These calculated values have been blurred a little, so none is exact

monoclinic HfO2 in P21/c, S atom occupying an O site beside Ba in place of one Hf atom / approximate HSE06 / transition level above valence band (+2/0) 2.65 eV